Surrogate-model predictions for known or invented materials (not first-principles results)

We ran ML-r2SCAN+rVV10 with HSE06 band edges on the Ni<sub>Mg</sub> defect in Mg<sub>2</sub>TeSe (space group I-42d, tetragonal) (remark: further charges may be stable) and found that its trap level E<sub>t</sub> − E<sub>v</sub> (0/-1) is 2.17 eV.
When a-Zn<sub>0.75</sub>Hf<sub>0.21</sub>Si<sub>0.04</sub>O<sub>1.25</sub> is calculated with ML-r2SCAN+rVV10 (remark: a learned potential made the glass), the ρ is 6.48 g/cc.
We ran ML-r2SCAN+rVV10 on SrP (space group P-62m, hexagonal) (absolute temperature 300 K) and found that its κ<sub>lat</sub> without phonon-isotope scattering is 5.7 W/(m K).
When the Se<sub>Br</sub> defect in Nb<sub>4</sub>CsBr<sub>11</sub> (space group Pmma, orthorhombic) (optimal growth conditions for forming the defect) is calculated with ML-r2SCAN+rVV10 with HSE06 band edges (remark: further charges may be stable), the formation energy with the Fermi level at midgap is 0.33 eV.